{"compound": "NaCrCl6 (sodium chromium chloride)", "space_group": "P-1", "method": "ML-r2SCAN+U+rVV10 shifted to the HSE06 gap", "onset of direct absorption at 10 per μm [eV]": 1.37}
{"compound": "K2LiAl3F12 (potassium lithium aluminum fluoride)", "space_group": "R-3m", "method": "ML-r2SCAN shifted to the HSE06 gap", "onset of direct absorption at 10 per μm [eV]": 10.52}
{"compound": "AgTiO3 (silver titanium oxide)", "space_group": "Pmmn", "method": "ML-r2SCAN+rVV10 shifted to the HSE06 gap", "onset of direct absorption at 10 per μm [eV]": 1.80}
{"compound": "PrBi7In8O24", "space_group": "P1", "method": "ML-r2SCAN shifted to the HSE06 gap", "onset of direct absorption at 10 per μm [eV]": 4.57}
{"compound": "ZrF4 (zirconium fluoride)", "space_group": "P2_12_12_1", "method": "ML-r2SCAN+rVV10 shifted to the HSE06 gap", "onset of direct absorption at 10 per μm [eV]": 8.29}
{"compound": "RbGa2P5O16", "space_group": "Pc", "method": "ML-r2SCAN shifted to the HSE06 gap", "onset of direct absorption at 10 per μm [eV]": 8.58}
{"compound": "Fr7MgAg21Se15 (francium magnesium silver selenide)", "space_group": "P-3m1", "method": "ML-r2SCAN+rVV10 shifted to the HSE06 gap", "onset of direct absorption at 10 per μm [eV]": 2.69}
{"compound": "Cu3Tc2ZrO9", "space_group": "P-3m1", "method": "ML-r2SCAN+U shifted to the HSE06 gap", "onset of direct absorption at 10 per μm [eV]": 2.22}
{"compound": "MnO6SbZn2", "space_group": "P2_1/m", "method": "ML-r2SCAN+U shifted to the HSE06 gap", "onset of direct absorption at 10 per μm [eV]": 3.72}
{"compound": "C13H17NaO2Se", "space_group": "P-1", "method": "ML-r2SCAN+rVV10 shifted to the HSE06 gap", "onset of direct absorption at 10 per μm [eV]": 4.33}
{"compound": "K2Zn2TcHgBr9", "space_group": "R3", "method": "ML-r2SCAN+rVV10 shifted to the HSE06 gap", "onset of direct absorption at 10 per μm [eV]": 2.52}
{"compound": "CsLaMgBr6 (cesium lanthanum magnesium bromide)", "space_group": "P-31c", "method": "ML-r2SCAN+rVV10 shifted to the HSE06 gap", "onset of direct absorption at 10 per μm [eV]": 5.83}
{"compound": "C11H13BrN2O", "space_group": "P21", "method": "ML-r2SCAN+rVV10 shifted to the HSE06 gap", "onset of direct absorption at 10 per μm [eV]": 4.85}
{"compound": "Cs2K3RbMn3F18", "space_group": "P-3", "method": "ML-r2SCAN+U shifted to the HSE06 gap", "onset of direct absorption at 10 per μm [eV]": 6.04}
{"compound": "Th2N5 (thorium nitride)", "space_group": "P6_3/m", "method": "ML-r2SCAN shifted to the HSE06 gap", "onset of direct absorption at 10 per μm [eV]": 2.01}
{"compound": "BeAu2O4 (beryllium gold oxide)", "space_group": "P4/nmm", "method": "ML-r2SCAN+rVV10 shifted to the HSE06 gap", "onset of direct absorption at 10 per μm [eV]": 3.66}
{"compound": "Ga2K2O3S", "space_group": "C2", "method": "ML-r2SCAN+rVV10 shifted to the HSE06 gap", "onset of direct absorption at 10 per μm [eV]": 5.15}
{"compound": "VO(NO4)", "space_group": "Pnma", "method": "ML-r2SCAN shifted to the HSE06 gap", "onset of direct absorption at 10 per μm [eV]": 3.75}
{"compound": "FO4SnTc", "space_group": "P2_1", "method": "ML-r2SCAN+rVV10 shifted to the HSE06 gap", "onset of direct absorption at 10 per μm [eV]": 2.54}
{"compound": "Ag2HgMnF8 (silver mercury manganese fluoride)", "space_group": "F222", "method": "ML-r2SCAN shifted to the HSE06 gap", "onset of direct absorption at 10 per μm [eV]": 1.94}
{"compound": "AsSbS3", "space_group": "Pnma", "method": "ML-r2SCAN shifted to the HSE06 gap + spin-orbit coupling", "onset of direct absorption at 10 per μm [eV]": 2.04}
{"compound": "CCl2N2PbSr", "space_group": "Cm", "method": "ML-r2SCAN shifted to the HSE06 gap", "onset of direct absorption at 10 per μm [eV]": 4.84}
{"compound": "Pt2SnS6 (platinum tin sulfide)", "space_group": "C2/m", "method": "ML-r2SCAN+rVV10 shifted to the HSE06 gap", "onset of direct absorption at 10 per μm [eV]": 2.50}
{"compound": "Ba4CrIr2O10", "space_group": "Cmc21", "method": "ML-r2SCAN shifted to the HSE06 gap", "onset of direct absorption at 10 per μm [eV]": 1.66}